Predictions of a model fitted to DFT for real and hypothetical materials (not first-principles results).

According to ML-r²SCAN+rVV10, Fddd TiGe2(010) on R-3m RbSmSe2(10-14) has an interface dipole of 1.26 eV.

According to ML-r²SCAN+rVV10, Er₂O₂Se(0001) on top of Y₃TaO₇(110) has an interface dipole of -0.12 eV.